# Learned estimates of DFT results for real and hypothetical materials (not calculations)

ML-r2SCAN with HSE06 band edges run on La₂O₄ (space group C2/m), substitutional Cl on the O site (remark: further charges may be stable) finished: donor level (+/0) above E_v = 1.98 eV
ML-r2SCAN with HSE06 band edges run on Sc₂Se₃O₁₂ (space group Pbcn), substitutional Zr on the Sc site (remark: further charges may be stable) finished: donor level (+/0) above E_v = 4.20 eV
ML-r2SCAN+rVV10 with HSE06 band edges run on Ag₂GeTe₂S (space group Cmc2₁), substitutional Sr on the Ag site (remark: further charges may be stable) finished: donor level (+/0) above E_v = 0.60 eV
ML-HSE run on Nd₂SrO₄ (space group Pnma), vacancy on the O sublattice (remark: further charges may be stable; 4f levels left out) finished: donor level (+/0) above E_v = 4.23 eV